# Properties predicted by machine learning for known or invented materials (not calculations)

With ML-r2SCAN+rVV10, we obtain for the tin bismuth fluoride Sn7Bi4F13 (space group I41/acd) an E_f of -1.93 eV/atom.